Task: estimate the ML-r²SCAN+rVV10 result for non-crystalline (ZrO2)0.51(SrO)0.49 (remark: a learned potential made the glass).
Answer: mean bond distance 2.341 Å